Learned estimates of DFT results (not first-principles results).

Compound  Symmetry  Case  Functional  Remark  Result
Li(110) on Mo2N(001) (anti-anatase structure)  -  -  ML-r2SCAN+rVV10  -  interfacial distance 2.01 Å
Cs6AuBr2Cl3  P3, trigonal  -  ML-r2SCAN+rVV10  -  energy separation ΔE to the next valence band 0.874 eV
calcium scandium gallium telluride (Ca2ScGaTe5)  Cmc21, orthorhombic  Sm substitutional on Sc, in the growth limit that most favours this defect  ML-r2SCAN with HSE06 band edges  further charges may be stable  E_f(q = 0, E_F = E_VBM) 0.20 eV
intermetallic Sr3Ti4Ag2  C2/m, monoclinic  -  ML-r²SCAN  -  unscreened Drude ħω_p 1.81 eV
Ca3Ge2SbC  Immm, orthorhombic  -  ML-r2SCAN+rVV10  -  ε_2 at 633 nm 9.0
scandium hafnium carbide (ScHf3C4)  Cmmm, orthorhombic  -  ML-r²SCAN  -  density ρ 10.5 g/cc
intermetallic Au2CoZn2  C2/m, monoclinic  -  ML-r²SCAN  -  rms band velocity at the Fermi level 7.26 ×10⁵ m/s
Sc8Ta2Co4PtRh  R-3m, rhombohedral  -  ML-r²SCAN  -  formation energy E_f calculated with spin–orbit coupling (SOC) -0.41 eV atom⁻¹
yttrium platinum copper germanide (Y2Pt3CuGe4)  P-4m2, tetragonal  -  ML-r²SCAN  -  speed of sound (longitudinal) 4.19 km/s
intermetallic Cd3ScBi  Cmcm, orthorhombic  -  ML-r2SCAN+rVV10  -  absorptive part of the interband relative permittivity at 1.25 eV 35.6
PdHf15O32  C2  -  ML-r²SCAN  -  estimated band-gap deformation potential dE_g/d ln V -2.03 eV
Zn4In6Se6S3O  I-42m, tetragonal  -  ML-r²SCAN  -  maximum piezoelectric energy-harvesting figure of merit (FOM) 0.55 GPa